Learned estimates of DFT results for known or invented materials

ML-r²SCAN+rVV10 with HSE06 band edges gives a TiTe2(0001) contact to Tl2O(0001), fit 2 (remark: this method failed a lab check) a Schottky barrier to the conduction band of 0.4 eV.
ML-r²SCAN+rVV10 with HSE06 band edges gives a CuAl2(110) contact to CoCr2O4(111) (remark: this method failed a lab check) a Schottky barrier to the conduction band of 1.6 eV.
ML-r²SCAN+rVV10 with HSE06 band edges gives a Pt2B(0001) contact to AgInTe2(110) (remark: this method failed a lab check) a Schottky barrier to the conduction band of 0.1 eV.
ML-r²SCAN+rVV10 with HSE06 band edges predicts that a Pt(100) contact to rhombohedral LaAlO3(01-12) (remark: this method failed a lab check) has a Schottky barrier to the conduction band of 3.2 eV.
ML-r²SCAN+rVV10 with HSE06 band edges predicts that P4/mbm Mo3B2(110) on I4/mcm CsN3(100) (remark: this method failed a lab check) has a Schottky barrier to the conduction band of 2.1 eV.
ML-r²SCAN+rVV10 with HSE06 band edges gives an Yb3Si5(10-10) contact to BaSiF6(11-20) (remark: this method failed a lab check) a Schottky barrier to the conduction band of 3.0 eV.
ML-r²SCAN+rVV10 with HSE06 band edges gives an Y4C5(100) contact to TiP2S6(100) (remark: this method failed a lab check) a Schottky barrier to the conduction band of 0.5 eV.
ML-r²SCAN+rVV10 with HSE06 band edges predicts that a NiS(11-20) contact to AlSb(100), fit 4 (remark: this method failed a lab check) has a Schottky barrier to the conduction band of 1.2 eV.
ML-r²SCAN+rVV10 with HSE06 band edges predicts that an Al(100) contact to Ba4As2O(001) (remark: this method failed a lab check) has a Schottky barrier to the conduction band of 0.3 eV.
ML-r²SCAN+rVV10 with HSE06 band edges predicts that Im-3m Na(110) on F-43m GaN(100) (remark: this method failed a lab check) has a Schottky barrier to the conduction band of 1.0 eV.
ML-r²SCAN+rVV10 with HSE06 band edges gives a MnGa(001) contact to Na3OCl(100) (remark: this method failed a lab check) a Schottky barrier to the conduction band of 0.4 eV.
ML-r²SCAN+rVV10 with HSE06 band edges gives a Nb(100) contact to La2Si2O7(001) (remark: this method failed a lab check) a Schottky barrier to the conduction band of 2.3 eV.
ML-r²SCAN+rVV10 with HSE06 band edges gives Fm-3m Au(100) on R-3m Bi2Se3(0001) (remark: this method failed a lab check) a Schottky barrier to the conduction band of -0.8 eV.
ML-r²SCAN+rVV10 with HSE06 band edges gives a Cu3Sn(100) contact to c-BN(110) (remark: this method failed a lab check) a Schottky barrier to the conduction band of 2.5 eV.
ML-r²SCAN+rVV10 with HSE06 band edges predicts that Fd-3m Bi2Ru2O7(111) on Pm-3m Mg3NF3(100) (remark: this method failed a lab check) has a Schottky barrier to the conduction band of 3.2 eV.
ML-r²SCAN+rVV10 with HSE06 band edges gives a ThIr5(0001) contact to La2O2Te(103) (remark: this method failed a lab check) a Schottky barrier to the conduction band of 1.6 eV.
ML-r²SCAN+rVV10 with HSE06 band edges predicts that P42/mnm TaO2(100) on Fm-3m NaCl(100) (remark: this method failed a lab check) has a Schottky barrier to the conduction band of 2.1 eV.
ML-r²SCAN+rVV10 with HSE06 band edges gives a HfW2(100) contact to TaRuSb(110), fit 2 (remark: this method failed a lab check) a Schottky barrier to the conduction band of 0.6 eV.
ML-r²SCAN+rVV10 with HSE06 band edges gives Im-3m Li(111) on Pmc21 AlGaN2(010) [wurtzite (10-10)], fit 3 (remark: this method failed a lab check) a Schottky barrier to the conduction band of 2.0 eV.
ML-r²SCAN+rVV10 with HSE06 band edges gives P42/nmc Nb4O5(100) on Immm K2PtS2(001) (remark: this method failed a lab check) a Schottky barrier to the conduction band of 0.6 eV.
ML-r²SCAN+rVV10 with HSE06 band edges predicts that Pm-3m VIr3(111) on P-3m1 TiS2(0001) (remark: this method failed a lab check) has a Schottky barrier to the conduction band of 0.1 eV.
ML-r²SCAN+rVV10 with HSE06 band edges predicts that a TaSi2(0001) contact to Bi2SiO5(100) (remark: this method failed a lab check) has a Schottky barrier to the conduction band of 1.1 eV.
ML-r²SCAN+rVV10 with HSE06 band edges gives a CoSn2(100) contact to hexagonal Si3N4(11-20), fit 3 (remark: this method failed a lab check) a Schottky barrier to the conduction band of 3.9 eV.
ML-r²SCAN+rVV10 with HSE06 band edges gives Fm-3m Co(111) on P63/mmc GaSe(0001) (remark: this method failed a lab check) a Schottky barrier to the conduction band of 0.5 eV.